Surrogate-model predictions

compound & method & remark & result \\
\hline
rhombohedral TlBiS$_{2}$(0001) with a cubic LaPb$_{3}$(111) overlayer & ML-r2SCAN+rVV10 & this method failed a lab check: work of separation & ideal work of separation (W$_{sep}$) 0.39 J/m2 \\
hexagonal PdTe(0001) with a monoclinic TaSe$_{3}$(10$\bar{1}$) overlayer & ML-r2SCAN+rVV10 & - & ideal work of separation (W$_{sep}$) 0.44 J/m2 \\
Pm-3m SrMg(111) on R-3m NiCl2(0001) & ML-r2SCAN+rVV10 & this method failed a lab check: work of separation & ideal work of separation (W$_{sep}$) 0.47 J/m2 \\
tetragonal AgGaS$_{2}$(101) with a hexagonal La(0001) overlayer & ML-r2SCAN+rVV10 & this method failed a lab check: work of separation & ideal work of separation (W$_{sep}$) 2.16 J/m2 \\
Fd-3m HfW2(110) on P42/mnm IrO2(110) & ML-r2SCAN+rVV10 & - & ideal work of separation (W$_{sep}$) 5 J/m2 \\
Fm-3m Ag(100) on I-42d ZnSnAs2(100) & ML-r2SCAN+rVV10 & this method failed a lab check: work of separation & ideal work of separation (W$_{sep}$) 1.26 J/m2 \\
cubic TiIr$_{3}$(100) with an orthorhombic Pd$_{3}$Te$_{2}$(010) overlayer & ML-r2SCAN+rVV10 & - & ideal work of separation (W$_{sep}$) 3.54 J/m2 \\
monoclinic HfSe$_{3}$(10$\bar{1}$) with a cubic NiSi$_{2}$(110) overlayer & ML-r2SCAN+rVV10 & this method failed a lab check: work of separation & ideal work of separation (W$_{sep}$) 0.73 J/m2 \\
trigonal Ge$_{2}$As$_{2}$Te$_{5}$(0001) with a rhombohedral ZnGeO$_{3}$(0001) overlayer & ML-r2SCAN+rVV10 & - & ideal work of separation (W$_{sep}$) 0.57 J/m2 \\
tetragonal TaP(103) with a cubic SrPd$_{2}$(100) overlayer & ML-r2SCAN+rVV10 & - & ideal work of separation (W$_{sep}$) 2.43 J/m2 \\
cubic Na(110) with a cubic Mo$_{3}$Ge(100) overlayer & ML-r2SCAN+rVV10 & - & ideal work of separation (W$_{sep}$) 1.54 J/m2 \\
cubic LaSn$_{3}$(100) with a tetragonal Ti$_{5}$Si$_{4}$(101) overlayer & ML-r2SCAN+rVV10 & - & ideal work of separation (W$_{sep}$) 2.36 J/m2 \\
orthorhombic PrScO$_{3}$(100) with a rhombohedral Ba$_{3}$V$_{2}$O$_{8}$(01$\bar{1}$2) overlayer & ML-r2SCAN+rVV10 & - & ideal work of separation (W$_{sep}$) 1.23 J/m2 \\
orthorhombic LaInO$_{3}$(100) with a tetragonal V$_{3}$B$_{2}$(201) overlayer & ML-r2SCAN+rVV10 & this method failed a lab check: work of separation & ideal work of separation (W$_{sep}$) 3.18 J/m2 \\
Fm-3m Pt(111) on I4/mcm Mo5Ge3(101) & ML-r2SCAN+rVV10 & - & ideal work of separation (W$_{sep}$) 4.39 J/m2 \\
P42/mnm CrO2(100) on Pm-3n Nb3Sn(110) & ML-r2SCAN+rVV10 & - & ideal work of separation (W$_{sep}$) 4.54 J/m2 \\
Pa-3 PtP2(110) on Pnma LaScO3(001) & ML-r2SCAN+rVV10 & - & ideal work of separation (W$_{sep}$) 1.45 J/m2 \\
I4mm Pb2ZrTiO6(110) [perovskite (100)] on F-43m ZnSe(110) & ML-r2SCAN+rVV10 & - & ideal work of separation (W$_{sep}$) 0.67 J/m2 \\
Ru(0001) on N-terminated tungsten carbide-structured TaN(10$\bar{1}$2) & ML-r2SCAN+rVV10 & this method has passed no lab check, and failed one on pairs that react & separation work 2.84 J/m2 \\
tetragonal SrHCl(001) with a hexagonal PtSn(10$\bar{1}$1) overlayer & ML-r2SCAN+rVV10 & this method failed a lab check: work of separation & ideal work of separation (W$_{sep}$) 0.48 J/m2 \\
rhombohedral RbPrSe$_{2}$(10$\bar{1}$1) with a hexagonal ZrNi$_{3}$(10$\bar{1}$0) overlayer & ML-r2SCAN+rVV10 & this method failed a lab check: work of separation & ideal work of separation (W$_{sep}$) 1.14 J/m2 \\
cubic Li(100) with a hexagonal Os(0001) overlayer & ML-r2SCAN+rVV10 & - & ideal work of separation (W$_{sep}$) 2.82 J/m2 \\
orthorhombic DyCl$_{3}$(010) with a tetragonal CdSnP$_{2}$(110) overlayer & ML-r2SCAN+rVV10 & - & ideal work of separation (W$_{sep}$) 0.23 J/m2 \\
rhombohedral B$_{6}$O(01$\bar{1}$2) with a tetragonal SrCu$_{2}$O$_{2}$(100) overlayer & ML-r2SCAN+rVV10 & - & ideal work of separation (W$_{sep}$) 2.38 J/m2 \\